Predictions of a model fitted to DFT for real and hypothetical materials

formula; space group; functional; result
Cs2Cd2Te3; C2/c; ML-HSE06; predicted lowest direct bandgap 2.28 eV
MnTi2Se; Pnma, orthorhombic; ML-r²SCAN; crystal density 5.98 g/cm³